Neither calculated nor measured, every value below is a machine-learned model's estimate of what the named method would find. Some random noise has been added.

The entry for an overlayer of Ta(110) on WSi2(101) (molybdenum disilicide structure) with Mn at a dose of 3.1e14 cm^-2 at the buried interface (remark: not checked against measurements) records the ML-predicted r2SCAN work of separation after relaxation as about 4.1 J/m2.
At the ML-predicted HSE06 level, the binding energy (energy released when two neutral defects form a neutral pair) for interstitial Mn adjacent to the Nb-on-Al substitution in AlAs is 1.3 eV.
Method: ML-predicted HSE06; property: neutral-state binding energy; structure: zinc-blende InP with a single O atom replacing P sitting right next to one Co atom in an interstitial position; value: 0.63 eV.
The entry for Te on the O sublattice immediately neighbouring the Ge_Zr substitutional defect in HfZrO4 (remark: all defects neutral) records the ML-predicted HSE06 pair binding energy as about 2.8 eV.
For the pair stabilization energy (energy saved by combining two neutral defects into a neutral complex) of a pair of adjacent defects in monolayer MoS2 comprising an added vanadium atom on top of the layer and Sb on the S sublattice, ML-predicted HSE06 yields 0.8 eV.
ML-predicted HSE06 | the C2V cluster in germanium with one Ni atom in an interstitial position attached | trap binding energy (last interstitial only, all species neutral, positive if trapped) | 3.0 eV
As for a single P atom replacing C and P substituting for Si in adjacent positions in the 4H-SiC lattice, the binding energy (separated minus paired, all defects neutral) with ML-predicted HSE06 comes out at 2.4 eV.
For the interstitial binding energy (relative to the existing neutral cluster and a distant neutral interstitial, positive if bound) of interstitial Au held at the dopant-decorated vacancy Be4V in silicon, ML-predicted HSE06 yields about 4.6 eV.
The ML-predicted r2SCAN result for the best-site segregation energy (interface minus semiconductor interior) of a single Cr interstitial at the interface that SiGe(001) forms with Pt3Si (remark: an idealized interface) is -1.6 eV.
Note that the ML-predicted r2SCAN best-site segregation energy (interface minus semiconductor interior) for Bi at a site normally held by Ge at the boundary between Ge(001) and a film of GdSi (remark: an idealized interface) is -2.4 eV.
The binding energy that ML-predicted HSE06 assigns to the nearest-neighbour pair of a single Fe atom replacing In and a single Au atom replacing In in bixbyite In2O3 (remark: all defects neutral) is about 0.3 eV.
According to ML-predicted r2SCAN, the interface segregation energy (lowest-energy interface site minus semiconductor bulk site) for an interface between ScIr2 and SiGe(110) containing substitutional P on the Si site (remark: an idealized interface) equals about -1.0 eV.
The ML-predicted HSE06 result for the complex binding energy (sum of the two neutral formation energies minus that of the neutral pair) of a defect pair in cuprite Cu2O with Mn at an interstitial site next to Cr substituting for Cu is 2.9 eV.
ML-predicted r2SCAN | the Fe(110)/BaO-ended cubic perovskite-type BaSnO3(001) boundary decorated with Cl at a dose of 8.8e14 cm^-2 (remark: not checked against measurements) | work of separation (relaxed separated slabs minus the joined interface, per unit area, with the impurity on its preferred side) | about 0.1 J/m²
Applied to the first-neighbour pair formed by a single Co interstitial and Cu occupying one Ga site in β-Ga2O3, ML-predicted HSE06 gives the pair binding energy (neutral charge states, negative if unbound) as 5.0 eV.
The ML-predicted r2SCAN value of the dopant segregation energy for the Pt3In (relaxed from COD 9009698)/Si(110) heterointerface hosting Al on a host lattice site (remark: an idealized interface) is about -1.71 eV.
